Estimates, from a fitted model

Columns: ML-estimated band gap [eV]; ML-estimated volume per atom [Å³]
CeCuO3, 1.84 12.28
Gd2Ge2S2O5 [I4/mmm, No. 139], 3.52 15.84
Ag2HgGeTe4, 0.39 30.8
CsLaSiO4, 6.62 16.66
CuGa0.82In0.18S2, 2.21 19.24
YNb0.08Ta0.92O4, 4.82 12.24
Mn0.4Cu0.6O, 1.26 10.84
In0.2Ga0.8As0.85P0.15, 1.40 23.3
CdSe0.26S0.74, 2.19 25.8
BeCa2MoS6, 2.01 21.8
Zr1.06Ta0.94N3.03O0.12, 1.70 11.29
LaOBr0.25Cl0.75, 5.49 19.67
BaV2Cd3O9, 3.09 14.02
K3Ga3Sn5.25Ge1.75S20, 2.74 25.4
AlAs0.98P0.02, 2.17 22.6
Zn3NiO4, 3.44 9.96